Neural-network predictions for possibly hypothetical materials:

Task: estimate the ML-r2SCAN with hybrid band edges result for GaN with a Sn₀.₇Zr₀.₃O₁.₄₅N₀.₃₆ overlayer (remark: a learned potential made the glass; this method failed a lab check).
Answer: electron barrier -0.4 eV

Q: What does ML-r2SCAN with hybrid band edges give for amorphous Si0.6Sc0.4O1.8 on 3C-SiC (remark: a learned potential made the glass; this method failed a lab check)?
A: The electron barrier is 3.2 eV.

Task: estimate the ML-r2SCAN with hybrid band edges result for Si₃Ge with a Hf₀.₇P₀.₃O₂.₁₅ overlayer (remark: a learned potential made the glass; this method failed a lab check).
Answer: electron barrier 2.4 eV

Task: estimate the ML-r2SCAN with hybrid band edges result for GaN with a Ti₀.₅Y₀.₅O₁.₂₇N₀.₃₂ overlayer (remark: a learned potential made the glass; this method failed a lab check).
Answer: electron barrier 0.8 eV